Estimates, from a fitted model

Columns: ML-estimated atomic volume Ω [Å³]; ML-estimated melting point [K]
AuH5O2F4 [C2/c, #15]: 10.3 380
Sn0.9Co0.1Te: 30 910
HoZnSbO: 19.4 1700
Gd2Se4SO14: 14.4 950
BaEu2Sn10P6O29: 16.2 1100
IrFe3O: 11.9 1600
BaCu5O5N2H4: 12.0 830
ErAsF: 17.6 1600
CaCeSeO: 21 2100
Li4Cd3P3BrO12: 12.4 1300
Sc2CoC3SeO8: 14.1 1200
H6C7SI2N2: 14.5 540
MnH6C4S6: 15.5 540
BaTi2H2O4: 11.8 1500
Cu3As2H4O10: 10.6 890
H15Pb6S5O6N: 14.5 630